Surrogate-model predictions

| Crystal | Space group | Case | Functional | Pair binding energy (S_N(+1) + Sn_Al(+1) → S_N–Sn_Al(+2)) [eV] |
|---|---|---|---|---|
| wurtzite AlN | P63mc | S on the N sublattice as a nearest neighbour of Sn substituting for Al | surrogate HSE06 | -0.8 |